These calculated values have been blurred a little, so none is exact.

The binding energy (positive if they attract) (between neutral defects) for the (Mg_Ti + Nb_Ti) complex in rutile TiO2 (P42/mnm) (remark: sensitive to the host's soft mode), according to approximate HSE06, is 3.00 eV.
Density functional theory with approximate HSE06 puts the binding energy (positive if they attract) (between neutral defects) for the (Be_In + N_P) complex in InP at 0.05 eV.
Applied to the (Al_Zn + Al_Zn) complex in ZnGaInO4 (P2/m, an ordered alloy), approximate HSE06 gives the binding energy (positive if they attract) (between neutral defects) as about -0.39 eV.
Property: binding energy (positive if they attract) (between neutral defects); system: the (Al_Si + Al_Si) complex in sinoite (Si2N2O); approximate HSE06 value: about 0.68 eV.
With approximate HSE06, the binding energy (positive if they attract) (between neutral defects) for the (As_Si + V_C) complex in 4H-SiC (P63mc) is about 3.1 eV.
Our approximate HSE06 estimate of the binding energy (positive if they attract) (between neutral defects) for the (S_O + S_O) complex in ZnO is about 0.7 eV.
For the binding energy (positive if they attract) (between neutral defects) for the (Hf_In + V_In) complex in bixbyite In2O3 (Ia-3), the approximate HSE06 value is about 1.26 eV.
The short answer is that the approximate HSE06 binding energy (positive if they attract) (between neutral defects) for the (F_O + Ga_Sn) complex in α-SnO (P4/nmm) is about 0.84 eV.
Applied to the (Mg_In + V_O) complex in bixbyite In2O3 (Ia-3), approximate HSE06 gives the binding energy (positive if they attract) (between neutral defects) as about 2.84 eV.
Modelling the (Al_B + Al_B) complex in h-BN (P63/mmc) (remark: Al_B–Al_B(0) has rearranged away from the named sites) with approximate HSE06, one finds that the binding energy (positive if they attract) (between neutral defects) is about 0.39 eV.
Result for the (Bi_Ge + N_Ge) complex in Ge, approximate HSE06 level, binding energy (positive if they attract) (between neutral defects): about 1.8 eV.
